orthorhombic Fe15 Mo1 O16 S8 Se4 [Pmm2] / ML-r2SCAN meta-GGA / predicted energy band gap: 0.13 eV